Surrogate-model predictions

Q: What does ML-predicted HSE06 give for a nitrogen interstitial next to a potassium-for-indium substitution in GaInO$_{4}$Zn (P2/m) (alloy in an ordered configuration) (remark: shallow levels aren't counted)?
A: The (+/0) charge transition level above the VBM is 1.05 eV.

Task: estimate the ML-HSE06 result for an oxygen interstitial next to a zinc-for-carbon substitution in 4H-CSi (remark: shallow levels aren't counted).
Answer: (0/-) charge transition level above the VBM 1.67 eV

Task: estimate the ML-predicted HSE06 result for a manganese interstitial next to a carbon interstitial in diamond cubic Si (remark: shallow levels aren't counted).
Answer: (0/-) charge transition level above the VBM 1.04 eV

Task: estimate the ML-estimated HSE06 result for a chromium interstitial next to antisite indium on the oxygen sublattice in bixbyite In$_{2}$O$_{3}$ (Ia$\bar{3}$) (remark: shallow levels aren't counted).
Answer: (5+/2+) charge transition level above the VBM 1.13 eV

Task: estimate the estimated HSE06 result for a lithium-for-hafnium substitution next to a lanthanum-for-hafnium substitution in monoclinic HfO$_{2}$ (P2$_{1}$/c) (remark: shallow levels aren't counted).
Answer: (+/0) charge transition level above the VBM 0.51 eV

Task: estimate the ML-predicted HSE06 result for a lithium interstitial next to a phosphorus-for-yttrium substitution in cubic O$_{3}$Y$_{2}$ (remark: shallow levels aren't counted).
Answer: (3+/+) charge transition level above the VBM 3.49 eV

Q: What does estimated HSE06 give for a silicon-for-tin substitution next to a magnesium-for-tin substitution in cassiterite (O$_{2}$Sn) (remark: shallow levels aren't counted)?
A: The (0/-) charge transition level above the VBM is 1.15 eV.

Q: What does ML-predicted HSE06 give for a nitrogen-for-oxygen substitution next to a carbon-for-lanthanum substitution in A-type La$_{2}$O$_{3}$ (remark: shallow levels aren't counted)?
A: The (5+/4+) charge transition level above the VBM is 1.55 eV.

Q: What does ML-estimated HSE06 give for a potassium interstitial next to an iron interstitial in cubic AsGa (remark: shallow levels aren't counted)?
A: The (2+/+) charge transition level above the VBM is 0.44 eV.

Task: estimate the estimated HSE06 result for a vacant oxygen site next to a gallium-for-cerium substitution in fluorite CeO$_{2}$ (remark: shallow levels aren't counted).
Answer: (2+/+) charge transition level above the VBM 0.63 eV

Task: estimate the ML-estimated HSE06 result for a hydrogen interstitial next to a rhenium-for-aluminum substitution in wurtzite AlN (P6$_{3}$mc) (remark: shallow levels aren't counted).
Answer: (0/-) charge transition level above the VBM 4.12 eV

Q: What does ML-estimated HSE06 give for a vanadium interstitial next to a lithium interstitial in beta-Ga$_{2}$O$_{3}$ (remark: shallow levels aren't counted)?
A: The (4+/3+) charge transition level above the VBM is 1.63 eV.